Estimates, from a fitted model

For each compound: ML-estimated band-gap energy [eV]; ML-estimated Vickers hardness H_V [GPa]
silver osmium tin selenide Ag2OsSnSe4 0.69 1.62
LaGa3B3.84Be0.16O12 6.0 10.5
Sn2Se0.6Te0.4I2 1.2 0.60
Sn2SbS1.9Se0.1Cl3 2.0 0.83
SiClO 6.0 2.64
barium lanthanum silver telluride BaLaAgTe3 1.7 1.49
Pr3Eu4Bi3Sb6O30 3.0 8.5
Ba0.1Sr1.9MgGe2O7 5.4 5.6
H2RuBr6 (space group P21/c) 1.7 0.93
Be6P7 1.4 9.2
potassium indium sulfide KIn5S8 2.2 2.09
gadolinium molybdenum tungsten oxide Gd6Mo0.15W0.85O12 3.6 7.8
Ta4SnPt2S14 0.9 2.69
gallium indium copper selenide Ga0.6In2.4CuSe5 1.2 2.28
copper oxide Cu3O 1.4 2.92
zirconium titanium sulfide Zr0.3Ti0.7S3 1.2 3.07
In8S1.39Te13.61 (space group C2/c) 1.0 1.17
rubidium aluminum selenide RbAlSe2 3.5 0.97
Pd0.25Sn0.75Se3 1.2 1.11
CrSbS 0.47 3.85
silver cesium indium sulfide AgCs2In3S6 2.4 1.45
Mo0.82S0.1W0.18Se1.9 1.6 3.97
Sr3Ta2Zn3Se3O8 2.7 5.2
strontium mercury tin telluride SrHgSnTe4 1.0 1.25